ML estimates for known or invented materials (not calculations)

At the ML-r2SCAN level, yttrium niobium carbide (YNb₂C₃) (space group C2/m, no. 12) shows a density of 6.82 g/cm³.